Learned estimates of DFT results for possibly hypothetical materials

When La₂CoGa₁₀ intermetallic [I4/mmm, No. 139] is calculated with ML-r2SCAN, the site magnetic moment (max.) is 0.90 μB.